{"formula": "orthorhombic K3BrCl2", "sg": "#71", "xc": "ML-r²SCAN+rVV10", "shear modulus G [GPa]": 9.9}
{"formula": "orthorhombic MgZn2O3", "sg": "#71", "xc": "ML-r²SCAN+rVV10", "B0 [GPa]": 186}
{"formula": "trigonal Sr2(BO3)Br", "sg": "#164", "case": "at 300 kelvin", "xc": "ML-r2SCAN meta-GGA", "isotopically pure lattice thermal conductivity [W/m·K]": 2.72}
{"formula": "cubic Sn2Sc2O7", "sg": "#227", "xc": "ML-r²SCAN, quasi-harmonic to first order", "αV/3 at 300 K (r2SCAN) [ppm/°C]": 9.9}
{"formula": "rhombohedral Sc8CP3Se3", "sg": "#166", "xc": "ML-DFT (PBEsol)", "shear modulus G [GPa]": 62}
{"formula": "orthorhombic Ti3RhGe7", "sg": "#64", "case": "(010) surface plane", "xc": "ML-RPBE", "DFT (RPBE) adsorption energy for N* [eV]": 0.02}
{"formula": "triclinic Gd(OH)Se", "sg": "#2", "xc": "ML-r2SCAN meta-GGA", "estimated E_gap [eV]": 2.40}
{"formula": "Hf3Rh5 on O-terminated diamond(001)", "xc": "ML-r²SCAN with HSE06 band edges", "remark": "this method failed a lab check", "Schottky barrier Φn [eV]": 3.44}
{"formula": "amorphous Lu66Al19Ta15 oxide", "xc": "ML-r2SCAN meta-GGA", "remark": "a learned potential made the glass", "dielectric constant κ (static)": 15.0}
{"formula": "orthorhombic CsTmMgSe3", "sg": "#63", "xc": "ML-r²SCAN and r²SCAN+rVV10", "high-frequency dielectric constant": 4.60}
{"formula": "InTa2F11", "sg": "Ibam", "xc": "ML-HSE06 hybrid DFT", "estimated E_gap [eV]": 4.16}
{"formula": "amorphous SiYBOx (Si:Y:B = 61:24:15)", "xc": "ML-r2SCAN meta-GGA", "remark": "a learned potential made the glass", "dielectric constant κ (static)": 6.73}
{"formula": "amorphous SiZrGaOx (Si:Zr:Ga = 72:14:14)", "xc": "ML-r²SCAN+rVV10", "remark": "a learned potential made the glass", "E [GPa]": 66}
{"formula": "monoclinic SrAg2SiSe2S2", "sg": "#5", "case": "(22-1) surface plane", "xc": "an ML model of the study of adsorption in HSE06+D4 (starting from r²SCAN+rVV10's structures)", "ΔE_ads(CO) at the HSE06-D4 level [eV]": -0.54}
{"formula": "film of Ir(001) on KCl(110) (rock salt structure)", "xc": "ML-r²SCAN+rVV10 with HSE06 band edges", "Schottky barrier Φn [eV]": 2.92}
{"formula": "monoclinic Ca3HfZr2N6", "sg": "#12", "case": "Te at the Zr position, at the chemical potential limit most favorable to the defect", "xc": "ML-r²SCAN with HSE06 band edges", "remark": "further charges may be stable", "formation energy for EF in the middle of the band gap [eV]": 4.36}
{"formula": "Zn3Mn on amorphous HfSiO4", "xc": "ML-r2SCAN meta-GGA", "remark": "a learned potential made the glass; this method failed a lab check", "effective workfunction Φ_eff [eV]": 4.04}
{"formula": "Sc5CN4", "sg": "R-3m", "xc": "ML-r2SCAN meta-GGA", "electrical resistivity at 300 K [micro-ohm cm]": 28.3}
{"formula": "Sc3Si4Bi3", "sg": "P21/m", "xc": "ML-r²SCAN+rVV10", "estimated E_gap [eV]": 0.00}
{"formula": "hexagonal InGa2AlO6", "sg": "#193", "case": "O vacancy", "xc": "ML-r²SCAN with HSE06 band edges", "remark": "further charges may be stable", "charge-state transition level (0/−) referenced to the VBM [eV]": 4.29}
{"formula": "tetragonal SeCu2Zn2", "sg": "#139", "xc": "ML-r2SCAN meta-GGA", "B0 [GPa]": 86}
{"formula": "monoclinic Ba3Hf2MoO9", "sg": "#15", "xc": "ML-r²SCAN+U", "hole effective mass [mₑ]": 4.2}
{"formula": "Si0.125Ge0.875/In0.375Al0.625As0.5P0.5 on AlAs(001)", "xc": "ML-HSE06 with spin–orbit coupling", "remark": "this method failed a lab check", "hole barrier from the first layer into the second layer [eV]": 1.01}
{"formula": "rhombohedral BaPbCl6", "sg": "#148", "case": "antisite Pb on the Ba sublattice, at the chemical potential limit most favorable to the defect", "xc": "ML-r²SCAN with HSE06 band edges", "remark": "further charges may be stable", "formation energy for EF in the middle of the band gap [eV]": 0.08}